Machine-learning estimates, not calculations

formula	functional	remark	result
P4/nmm TaMoN(001) on P213 RhSi(100)	estimated r2SCAN+rVV10	-	ideal work of separation (W_sep) 1.82 J/m²
orthorhombic Bi₂GeO₅(100)/normal spinel MgIn₂S₄(100)	estimated r2SCAN+rVV10	-	ideal work of separation (W_sep) 1.06 J/m²
Td-TaIrTe₄(001)/trigonal Er₂O₂Se(0001)	estimated r2SCAN+rVV10	this method failed a lab check: work of separation	ideal work of separation (W_sep) 0.42 J/m²
cubic Co₂MnGa(110)/tetragonal Sn(100)	estimated r2SCAN+rVV10	-	ideal work of separation (W_sep) 2.3 J/m²
P63/mmc Ti2GaC(0001) on P63/mcm Ti5Si3(10-10)	estimated r2SCAN+rVV10	-	ideal work of separation (W_sep) 4.51 J/m²
trigonal Ta₂C(0001)/trigonal Hf₂N₂S(0001)	estimated r2SCAN+rVV10	this method failed a lab check: work of separation	ideal work of separation (W_sep) 3.49 J/m²
Nb(110)/MoO₂(1̄01)	estimated r2SCAN+rVV10	this method has passed no lab check, and failed one on pairs that react	separation work 3.35 J/m²
monoclinic Ta₂Se₃(101̄)/cubic V₃Ge(110)	estimated r2SCAN+rVV10	-	ideal work of separation (W_sep) 2.45 J/m²
face-centered cubic Au(111)/orthorhombic Sr₂SnS₄(010)	estimated r2SCAN+rVV10	this method failed a lab check: work of separation	ideal work of separation (W_sep) 0.62 J/m²
ReO3-type UO₃(110)/hexagonal SrIn₂P₂(101̄0)	estimated r2SCAN+rVV10	-	ideal work of separation (W_sep) 0.92 J/m²
orthorhombic perovskite SrNbO₃(010)/cubic CsCl(110)	estimated r2SCAN+rVV10	this method failed a lab check: work of separation	ideal work of separation (W_sep) 0.8 J/m²
cubic HoTe(100)/cubic BaZrO₃(110)	estimated r2SCAN+rVV10	this method failed a lab check: work of separation	ideal work of separation (W_sep) 1 J/m²